Estimates for ideal, clean interfaces

ML-r2SCAN+rVV10 predicts that TaB₂(0001)/Mg(101̄0) has a work per unit area to separate the interface into two free surfaces of 3.27 J m-2.
ML-r2SCAN+rVV10 predicts that I4/mmm In(001) on Pm-3m NdHg(111) has a work per unit area to separate the interface into two free surfaces of 1.72 J m-2.